A fitted model's guesses.

trigonal Co$_{3}$Fe$_{3}$NbSi$_{2}$O$_{14}$ (P321, No. 150) / ML-r²SCAN+U and HSE06 / normal-incidence reflectivity from ε$_{∞}$: 0.112
triclinic TeS$_{2}$O$_{8}$ (P$\bar{1}$, No. 2) / ML-r2SCAN / normal-incidence reflectivity from ε$_{∞}$: 0.083
InSeF7 (P21) / ML-r2SCAN / normal-incidence reflectivity from ε$_{∞}$: 0.0488
orthorhombic BaAl$_{2}$S$_{4}$ (Pnma, No. 62) / ML-r²SCAN+rVV10 and HSE06 / normal-incidence reflectivity from ε$_{∞}$: 0.125
tetragonal CuCo$_{2}$O$_{4}$ (I4$_{1}$/amd, No. 141) / ML-HSE06 / normal-incidence reflectivity from ε$_{∞}$: 0.179
trigonal CeW$_{2}$O$_{8}$ (P$\bar{3}$m1, No. 164) / ML-HSE06 / normal-incidence reflectivity from ε$_{∞}$: 0.101
cubic Rb$_{2}$GeCl$_{6}$ (Fm$\bar{3}$m, No. 225) / ML-HSE06 / normal-incidence reflectivity from ε$_{∞}$: 0.0631
NaInH4P4O14 (P-1) / ML-HSE06 / normal-incidence reflectivity from ε$_{∞}$: 0.0470
orthorhombic Sm$_{2}$Mo$_{2}$O$_{7}$ (Pnnm, No. 58) / ML-HSE06 / normal-incidence reflectivity from ε$_{∞}$: 0.167
orthorhombic SrAg$_{2}$SnS$_{4}$ (I222, No. 23) / ML-HSE06 / normal-incidence reflectivity from ε$_{∞}$: 0.170
orthorhombic Li$_{2}$CdSiSe$_{4}$ (Pmn2$_{1}$, No. 31) / ML-HSE06 / normal-incidence reflectivity from ε$_{∞}$: 0.141
Ca2MgSbAs (Cmc21) / ML-r²SCAN and r²SCAN+rVV10 / normal-incidence reflectivity from ε$_{∞}$: 0.236
orthorhombic OsSbSe (C222$_{1}$, No. 20) / ML-HSE06 / normal-incidence reflectivity from ε$_{∞}$: 0.356
monoclinic NaMn$_{3}$(CrO$_{4}$)$_{2}$(OH)$_{6}$ (C2, No. 5) / ML-HSE06 / normal-incidence reflectivity from ε$_{∞}$: 0.114
Ba9Ta2VFe3S21 (P3) / ML-HSE06 / normal-incidence reflectivity from ε$_{∞}$: 0.183
C16H8O10Sc2 (P4/mmm) / ML-r²SCAN and r²SCAN+rVV10 / normal-incidence reflectivity from ε$_{∞}$: 0.077
Ni3Fe3NbSi2O14 (P321) / ML-r²SCAN+U and HSE06 / normal-incidence reflectivity from ε$_{∞}$: 0.116
Tb3CuSiS7 (P63) / ML-HSE06 / normal-incidence reflectivity from ε$_{∞}$: 0.190
SrAgInS3 (P21/m) / ML-HSE06 / normal-incidence reflectivity from ε$_{∞}$: 0.175
monoclinic Pt$_{2}$AsP$_{3}$ (Pm, No. 6) / ML-HSE06 / normal-incidence reflectivity from ε$_{∞}$: 0.373
monoclinic TlLaSe$_{3}$ (P2$_{1}$/c, No. 14) / ML-r²SCAN and r²SCAN+rVV10 / normal-incidence reflectivity from ε$_{∞}$: 0.263
Al2SeGeTe3S (Cm) / ML-r²SCAN and r²SCAN+rVV10 / normal-incidence reflectivity from ε$_{∞}$: 0.215
rhombohedral SrHf$_{3}$Ag$_{6}$N$_{3}$F$_{11}$ (R$\bar{3}$, No. 148) / ML-r2SCAN / normal-incidence reflectivity from ε$_{∞}$: 0.104
hexagonal RbLiSO$_{4}$ (P6$_{3}$, No. 173) / ML-r2SCAN / normal-incidence reflectivity from ε$_{∞}$: 0.0380